Estimates for ideal, clean interfaces

With surrogate r2SCAN+rVV10, we obtain for GeTe (111) [Fm-3m] on CaZn2As2 (0001) [P-3m1] an interface separation energy of 0.6 J/m^2.

Calculations on Co (0001) on MgWO4 (−111) with surrogate r2SCAN+rVV10 (remark: this method failed a lab check: a work of adhesion's change between two substrates) yield a work of interfacial separation per unit area of 1 J/m^2.